Formula	Functional	Remark	Result
MgSe/In0.25Al0.75P heterojunction (substrate: ZnSe(001))	ML-HSE06+SOC	this method failed a lab check	conduction-band edge of In0.25Al0.75P above that of MgSe -0.35 eV
In0.3125Al0.6875Sb/MgSe0.3125Te0.6875 on GaSb(001)	ML-HSE06+SOC	this method failed a lab check	conduction-band edge of MgSe0.3125Te0.6875 above that of In0.3125Al0.6875Sb 0.02 eV
Ge/AlAs0.625P0.375 heterojunction (substrate: Si(110))	ML-HSE06+SOC	this method failed a lab check	conduction-band edge of AlAs0.625P0.375 above that of Ge -0.18 eV
Al0.1875Ga0.8125As/Al0.0625Ga0.9375As heterojunction (substrate: GaAs0.9375P0.0625(001))	ML-HSE06+SOC	this method failed a lab check	conduction-band edge of Al0.0625Ga0.9375As above that of Al0.1875Ga0.8125As -0.09 eV
In0.375Al0.375Ga0.25As/Hg0.5Mg0.5S0.875Se0.125 heterojunction (substrate: InP(110))	ML-HSE06+SOC	this method failed a lab check	conduction-band edge of Hg0.5Mg0.5S0.875Se0.125 above that of In0.375Al0.375Ga0.25As -0.40 eV
Hg0.25Zn0.4375Mg0.3125S0.0625Se0.5625Te0.375/Al0.4375Ga0.5625Sb heterojunction (substrate: GaSb(001))	ML-HSE06+SOC	this method failed a lab check	conduction-band edge of Al0.4375Ga0.5625Sb above that of Hg0.25Zn0.4375Mg0.3125S0.0625Se0.5625Te0.375 0.70 eV
MgS0.75Te0.25/Al0.5625Ga0.4375As heterojunction (substrate: GaAs(001))	ML-HSE06+SOC	this method failed a lab check	conduction-band edge of Al0.5625Ga0.4375As above that of MgS0.75Te0.25 0.02 eV
AlAs0.5Sb0.5/InAs0.5P0.5 heterojunction (substrate: InP(001))	ML-HSE06+SOC	this method failed a lab check	conduction-band edge of InAs0.5P0.5 above that of AlAs0.5Sb0.5 -0.83 eV